Machine-learning estimates for materials that may not exist (not simulated directly).

When Tl2CaPbCl6 (I4/m) is calculated with ML-r2SCAN+rVV10 shifted to the HSE06 gap, the α_dir(589 nm) is 0.0 per μm.

When monoclinic Al₇Pt₃ (P2/m) is calculated with ML-r2SCAN, the interband imaginary permittivity ε″ at 3 eV is 16.6.

When Ni6OF11 (Cm) is calculated with ML-r2SCAN+U, the C33 is 209 GPa.

We ran ML-r2SCAN on orthorhombic V₂₈Nb₂ScMg (Cmmm) and found that its real part of the dielectric function at 633 nm is 0.5.